Estimates, from a fitted model

For each compound: ML-estimated band gap [electron volts]; ML-estimated mean atomic volume [Å³ per atom]
Zn2C is 1.30, 11.80
CdGaSb0.9Ta0.1S is 1.11, 26.2
Na₁.₉₆K₀.₀₄ZnGe₂S₆ is 3.01, 23.1
EuHoSe₂O (No. 129) is 1.27, 21.4
Lu₀.₆₂Nd₀.₃₈VO₄ is 3.58, 13.57
ZnSc₂S₁.₇Se₂.₃ is 1.61, 22.4
RhSrO₄ (No. 63) is 0.68, 13.92
Sm₁.₇Gd₀.₃ZrS₅ is 1.62, 20.9
Cl₂GeN₂SSe is 2.36, 23.5
BaHgSbSe₄ is 1.98, 30.5
KGa2H7 is 6.02, 15.12
SnH₅CI₁.₁Br₁.₉N₂ is 2.05, 18.77
Cs₂Mg₄Ta₆V₂O₂₅ is 3.25, 14.45
LaSb0.4B0.6Se2O is 1.84, 23.0
potassium lanthanum tetraphosphate (KLaP₄O₁₂) is 7.82, 13.77
EuIO3 is 2.28, 16.13
ZnMo₀.₃₆W₀.₆₄O₄ is 3.31, 11.85
LuN₀.₈P₀.₂ is 1.23, 15.09
K₁.₇Na₀.₃PdC₂ is 2.58, 23.3
NaMn₃Cd₂IO₁₂ is 1.85, 11.83
MoS₁.₆O₀.₄ is 1.92, 17.06
ZnIr₅C₁₇O₁₆ is 3.30, 16.71
Fe₀.₇₅Ni₀.₂₅N₂C₂S₂ is 2.93, 17.73
Ag₂Al₂S₃Se is 3.06, 21.6